1. orthorhombic WFe2B4 (Immm): ML-r2SCAN unscreened plasma energy of the conduction electrons 3.78 eV
2. BaIrN (P42/mmc): ML-r2SCAN unscreened plasma energy of the conduction electrons 5.16 eV
3. Hf2GeP (R-3m): ML-r2SCAN unscreened plasma energy of the conduction electrons 5.37 eV
4. tetragonal RhIr4Ge6 (I-42m): ML-r2SCAN unscreened plasma energy of the conduction electrons 3.12 eV
5. Zr6Al3Fe5Sb6 (P-31m): ML-r2SCAN unscreened plasma energy of the conduction electrons 1.61 eV
6. cubic TbNi2In (Fm-3m): ML-r2SCAN unscreened plasma energy of the conduction electrons 4.96 eV
7. tetragonal SrAuP2 (I4/mmm): ML-r2SCAN unscreened plasma energy of the conduction electrons 4.37 eV
8. orthorhombic La2HgN (Cmcm): ML-r2SCAN unscreened plasma energy of the conduction electrons 3.17 eV
9. tetragonal SrAu3P (I4/m): ML-r2SCAN unscreened plasma energy of the conduction electrons 3.54 eV
10. tetragonal Ba2Pd4PtBi3 (P-4m2): ML-r2SCAN+rVV10 unscreened plasma energy of the conduction electrons 3.92 eV
11. Zr2AgCu3 (P4mm): ML-r2SCAN unscreened plasma energy of the conduction electrons 2.94 eV
12. orthorhombic La3Y3In6Cu2Ag4 (Pmmn): ML-r2SCAN unscreened plasma energy of the conduction electrons 2.70 eV
13. orthorhombic V3CuS (Pnma): ML-r2SCAN unscreened plasma energy of the conduction electrons 1.78 eV
14. rhombohedral Sc2AgAu4Al (R-3m): ML-r2SCAN unscreened plasma energy of the conduction electrons 5.30 eV
15. orthorhombic Sr2RhPdZn (Imm2): ML-r2SCAN unscreened plasma energy of the conduction electrons 4.10 eV
16. orthorhombic YNiSr2 (Pnma): ML-r2SCAN unscreened plasma energy of the conduction electrons 1.74 eV
17. tetragonal ScCrSrGe2 (I-4m2): ML-r2SCAN unscreened plasma energy of the conduction electrons 2.06 eV
18. orthorhombic Gd3P2Ba (Immm): ML-r2SCAN+rVV10 unscreened plasma energy of the conduction electrons 2.30 eV
19. trigonal Co2TeS3 (P-3m1): ML-r2SCAN+rVV10 unscreened plasma energy of the conduction electrons 3.81 eV
20. K3SeBi3 (I-43m): ML-r2SCAN unscreened plasma energy of the conduction electrons 2.06 eV
21. orthorhombic Pd4AlSi (Pnma): ML-r2SCAN unscreened plasma energy of the conduction electrons 4.46 eV
22. orthorhombic La4CAg3 (Cmmm): ML-r2SCAN unscreened plasma energy of the conduction electrons 2.93 eV
23. hexagonal V4AsGeC2 (P-6m2): ML-r2SCAN unscreened plasma energy of the conduction electrons 3.83 eV
24. CoIr4Pd3 (I4/mmm): ML-r2SCAN unscreened plasma energy of the conduction electrons 5.11 eV
25. Cr4SnGePt6W2 (P-3m1): ML-r2SCAN unscreened plasma energy of the conduction electrons 3.16 eV
26. hexagonal HfPdGa (P-62c): ML-r2SCAN unscreened plasma energy of the conduction electrons 1.61 eV
27. Au2InSn (Pmmn): ML-r2SCAN unscreened plasma energy of the conduction electrons 6.70 eV
28. orthorhombic YNb3Se4 (Cmmm): ML-r2SCAN unscreened plasma energy of the conduction electrons 3.06 eV
29. trigonal Ca2PtIn6 (P-3m1): ML-r2SCAN unscreened plasma energy of the conduction electrons 4.95 eV
30. trigonal Cu4Mo2Cr3 (P-3m1): ML-r2SCAN unscreened plasma energy of the conduction electrons 2.89 eV
31. Zr2IrGeAu (C2/m): ML-r2SCAN unscreened plasma energy of the conduction electrons 2.98 eV
32. hexagonal Zr2Mn5Al3Sn5Ru (P-62m): ML-r2SCAN unscreened plasma energy of the conduction electrons 2.58 eV